Surrogate-model predictions

estimated HSE06 gives the complex formed by Ga on a lattice site and vanadium at an interstitial site in carbon [Fd$\bar{3}$m, #227] a binding energy (positive if they attract) (between neutral defects) of 4.89 eV.

surrogate HSE06 predicts that $\mathrm{Hf_{In}}$–$\mathrm{Sn_{Zn}}$ in indium gallium zinc oxide [P2/m, #10] (chemically ordered alloy) has a binding energy (positive if they attract) (Hf_In(+1) + Sn_Zn(+1) → Hf_In–Sn_Zn(+2)) of -0.23 eV.

ML-HSE06 gives $\mathrm{Zr_{B}}$–$\mathrm{V_{N}}$ in h-boron nitride a binding energy (positive if they attract) (Zr_B(+1) + v_N(+1) → Zr_B–v_N(+2)) of 1.28 eV.

estimated HSE06 gives $\mathrm{Au_{C}}$–$\mathrm{C_{i}}$ in 3C-carborundum [F$\bar{4}$3m, #216] a binding energy (positive if they attract) (Au_C(-1) + C_i(+1) → Au_C–C_i(0)) of 3.17 eV.

ML-HSE06 gives B on Si's site next to interstitial Li in diamond cubic Si [Fd-3m] a binding energy (positive if they attract) (B_Si(-1) + Li_i(+1) → B_Si–Li_i(0)) of 0.34 eV.

ML-estimated HSE06 gives Mg on Sn's site next to interstitial Be in rutile SnO2 [P42/mnm] a binding energy (positive if they attract) (Fermi level at the conduction band's bottom) of 2.68 eV.

ML-HSE06 predicts that La on Zr's site next to interstitial Fe in monoclinic ZrO2 [P21/c] has a binding energy (positive if they attract) (La_Zr(-1) + Fe_i(+2) → La_Zr–Fe_i(+1)) of 0.71 eV.

ML-predicted HSE06 predicts that S on Ge's site next to interstitial C in zinc-blende SiGe [F-43m] (an ordered alloy) has a binding energy (positive if they attract) (S_Ge(0) + C_i(0) → S_Ge–C_i(0)) of 2.4 eV.

estimated HSE06 gives $\mathrm{Na_{W}}$–$\mathrm{Ni_{i}}$ in 2H-tungsten(IV) selenide a binding energy (positive if they attract) (between neutral defects) of 1.65 eV.

ML-predicted HSE06 gives $\mathrm{Mn_{i}}$–$\mathrm{N_{i}}$ in monoclinic hafnium(IV) oxide [P2$_1$/c, #14] a binding energy (positive if they attract) (Mn_i(+1) + N_i(-1) → Mn_i–N_i(0)) of 1.37 eV.

ML-estimated HSE06 gives Na on Si's site next to interstitial N in HfSiO4 [I41/amd] a binding energy (positive if they attract) (Na_Si(+1) + N_i(+2) → Na_Si–N_i(+3)) of 1.76 eV.

ML-predicted HSE06 predicts that Fe on Zr's site next to Re on Hf's site in HfZrO4 [Pc] (an ordered alloy) has a binding energy (positive if they attract) (Fermi level at the host's own trapped hole's level) of -0.37 eV.

ML-estimated HSE06 predicts that $\mathrm{Be_{Al}}$–$\mathrm{N_{i}}$ in aluminium nitride has a binding energy (positive if they attract) (between neutral defects) of 2.89 eV.

ML-predicted HSE06 predicts that Ag on Zn's site next to Y on Zn's site in zinc-blende ZnS [F-43m] has a binding energy (positive if they attract) (Fermi level at mid-gap) of 0.5 eV.

surrogate HSE06 predicts that $\mathrm{Li_{Ca}}$–$\mathrm{Ti_{Ca}}$ in calcium difluoride [Fm$\bar{3}$m, #225] has a binding energy (positive if they attract) (Li_Ca(-1) + Ti_Ca(0) → Li_Ca–Ti_Ca(-1)) of 0.18 eV.

ML-predicted HSE06 predicts that $\mathrm{Be_{i}}$–$\mathrm{Cl_{i}}$ in aluminium arsenide has a binding energy (positive if they attract) (between neutral defects) of 0.94 eV.

ML-HSE06 predicts that $\mathrm{Cr_{i}}$–$\mathrm{Ni_{i}}$ in gallium mononitride has a binding energy (positive if they attract) (Fermi level at mid-gap) of 0.25 eV.

ML-HSE06 predicts that $\mathrm{Lu_{Y}}$–$\mathrm{Mo_{Y}}$ in C-type yttrium sesquioxide has a binding energy (positive if they attract) (Lu_Y(0) + Mo_Y(+3) → Lu_Y–Mo_Y(+3)) of 0.13 eV.

surrogate HSE06 gives $\mathrm{Cl_{O}}$–$\mathrm{Zn_{In}}$ in c-diindium trioxide a binding energy (positive if they attract) (Cl_O(+1) + Zn_In(-1) → Cl_O–Zn_In(0)) of 1.1 eV.

surrogate HSE06 predicts that Br on O's site next to Sb on Si's site in alpha-quartz SiO2 [P3221] has a binding energy (positive if they attract) (Fermi level at mid-gap) of 1.11 eV.

estimated HSE06 gives $\mathrm{P_{Si}}$–$\mathrm{S_{O}}$ in disilicon dinitride oxide [Cmc2$_1$, #36] a binding energy (positive if they attract) (P_Si(+1) + S_O(0) → P_Si–S_O(+1)) of 0.5 eV.

ML-HSE06 predicts that Te on O's site next to a vacancy of O in alpha-Al2O3 [R-3c] has a binding energy (positive if they attract) (Te_O(0) + v_O(+1) → Te_O–v_O(+1)) of 1.41 eV.

ML-predicted HSE06 predicts that B on Sc's site next to interstitial Be in cubic Sc2O3 [Ia-3] has a binding energy (positive if they attract) (B_Sc(-2) + Be_i(0) → B_Sc–Be_i(-2)) of 2.43 eV.

surrogate HSE06 gives $\mathrm{Mg_{Ga}}$–$\mathrm{Ni_{i}}$ in CuAu-I ordered GaInAs$_2$ (chemically ordered alloy) a binding energy (positive if they attract) (Mg_Ga(-1) + Ni_i(+2) → Mg_Ga–Ni_i(+1)) of 0.8 eV.